Estimates for ideal, clean interfaces

Within ML-estimated r²SCAN+rVV10, a Rh2P(111) (Fm-3m)/Ti5Se4(110) (I4/m) junction is found to have a work of separation per unit area of 1.76 J/m².
a TaSi2(10-10) (P6422)/Sb2Se3(100) (Pnma) junction was studied in ML-estimated r²SCAN+rVV10 (remark: this method failed a lab check: work of separation), where its work of separation per unit area equals 1.62 J/m².
a TaB2(10-11) (P6/mmm)/BiAlO3(11-20) (R3c) junction was studied in ML-estimated r²SCAN+rVV10 (remark: this method failed a lab check: work of separation), where its work of separation per unit area equals 1.93 J/m².
a PtCoO2(01-12) (R-3m)/Cu(100) (Fm-3m) junction was studied in ML-estimated r²SCAN+rVV10, where its work of separation per unit area equals 2.45 J/m².